1. Y-Sc-In compound Y$_{16}$Sc$_{2}$In$_{3}$ (space group P4$_{2}$/mnm): ML-DFT-r2SCAN rms Fermi velocity 1.69 ×10⁵ m/s
2. SbBS$_{3}$(100) (space group P2$_{1}$/m): ML-r2SCAN+rVV10 predicted gap at face 1.06 eV
3. Mn$_{4}$In$_{4}$Ni$_{3}$Ir$_{4}$Pt (space group F$\bar{4}$3m): ML-DFT-r2SCAN interband ε2 (5 eV) 8.22
4. In0.6875Al0.125Ga0.1875As0.875Sb0.125/Zn0.4375Cd0.125Mg0.4375Se on GaAs(001): ML-HSE06 + SOC predicted second layer's gap 2.54 eV